compound; symmetry; case; method; remark; result
Li2Pb2TeSe2; P-1; -; ML-HSE06 with spin-orbit coupling; -; predicted energy band gap 1.28 eV
In3AlSb4; P-43m; Sb self-interstitial (Sb_i); ML-r2SCAN+rVV10 with HSE06 band edges; further charges may be stable; trap level Et − Ev (0/−) 0.73 eV